Approximate values from a learned model for real and hypothetical materials (not calculations).

When the Cu3Au(111)–GaSe monolayer interface is calculated with ML-r2SCAN+rVV10 with HSE06 band edges (remark: this method failed a lab check), the n-type SBH is 0.77 eV.
When the NiTe2–SnS2 monolayer interface is calculated with ML-r2SCAN+rVV10 with HSE06 band edges (remark: this method failed a lab check), the n-type SBH is 0.25 eV.
We ran ML-r2SCAN+rVV10 with HSE06 band edges on the Zn(10-10)–PtS2 monolayer interface (remark: this method failed a lab check) and found that its n-type SBH is 0.78 eV.
When the ZrSiTe–SnS2 monolayer interface is calculated with ML-r2SCAN+rVV10 with HSE06 band edges (remark: this method failed a lab check), the n-type SBH is 0.30 eV.
We ran ML-r2SCAN+rVV10 with HSE06 band edges on monolayer ZrS2 on NbC(100) (remark: this method failed a lab check) and found that its n-type SBH is 0.31 eV.
We ran ML-r2SCAN+rVV10 with HSE06 band edges on the Pd(111)–ZrS3 monolayer interface (remark: this method failed a lab check) and found that its n-type SBH is 0.43 eV.
When the Ir(110)–InSe monolayer interface is calculated with ML-r2SCAN+rVV10 with HSE06 band edges (remark: this method failed a lab check), the n-type SBH is 0.70 eV.
We ran ML-r2SCAN+rVV10 with HSE06 band edges on monolayer WSi2N4 on Ta(111) (remark: this method failed a lab check) and found that its n-type SBH is 0.15 eV.
When the RuAl(110)–Bi2Te3 monolayer interface is calculated with ML-r2SCAN+rVV10 with HSE06 band edges (remark: this method failed a lab check), the n-type SBH is -0.53 eV.
When the VSe2–PtSe2 monolayer interface is calculated with ML-r2SCAN+rVV10 with HSE06 band edges (remark: this method failed a lab check), the n-type SBH is 1.00 eV.
We ran ML-r2SCAN+rVV10 with HSE06 band edges on the AuIn2(111)–GaS monolayer interface (remark: this method failed a lab check) and found that its n-type SBH is 0.60 eV.
When the Td-WTe2–ZrNCl monolayer interface is calculated with ML-r2SCAN+rVV10 with HSE06 band edges (remark: this method failed a lab check), the n-type SBH is 0.21 eV.
When the Td-WTe2–HfS2 monolayer interface is calculated with ML-r2SCAN+rVV10 with HSE06 band edges (remark: this method failed a lab check), the n-type SBH is 0.24 eV.
We ran ML-r2SCAN+rVV10 with HSE06 band edges on the Mo(110)–GeS monolayer interface (remark: this method failed a lab check) and found that its n-type SBH is 1.04 eV.
When the Hf(10-10)–MoTe2 monolayer interface is calculated with ML-r2SCAN+rVV10 with HSE06 band edges (remark: this method failed a lab check), the n-type SBH is 0.73 eV.
When the Ta(111)–MoS2 monolayer interface is calculated with ML-r2SCAN+rVV10 with HSE06 band edges (remark: this method failed a lab check), the n-type SBH is 0.70 eV.
We ran ML-r2SCAN+rVV10 with HSE06 band edges on the WSi2(110)–MoS2 monolayer interface (remark: this method failed a lab check) and found that its n-type SBH is 0.50 eV.
We ran ML-r2SCAN+rVV10 with HSE06 band edges on the Tl(10-10)–HfSe2 monolayer interface (remark: this method failed a lab check) and found that its n-type SBH is 0.18 eV.
When the RuO2(110)–Bi2Se3 monolayer interface is calculated with ML-r2SCAN+rVV10 with HSE06 band edges (remark: this method failed a lab check), the n-type SBH is -0.09 eV.
When the PtTe2–WSi2N4 monolayer interface is calculated with ML-r2SCAN+rVV10 with HSE06 band edges (remark: this method failed a lab check), the n-type SBH is 1.36 eV.
When the WSi2(110)–MoSSe monolayer (S side down) interface is calculated with ML-r2SCAN+rVV10 with HSE06 band edges (remark: this method failed a lab check), the n-type SBH is 0.44 eV.
We ran ML-r2SCAN+rVV10 with HSE06 band edges on monolayer HfSe2 on Pd(100) (remark: this method failed a lab check) and found that its n-type SBH is 0.39 eV.
We ran ML-r2SCAN+rVV10 with HSE06 band edges on the Cu(111)–BiOBr monolayer interface (remark: this method failed a lab check) and found that its n-type SBH is -0.41 eV.
When the ZrSiS–WSe2 monolayer interface is calculated with ML-r2SCAN+rVV10 with HSE06 band edges (remark: this method failed a lab check), the n-type SBH is 1.35 eV.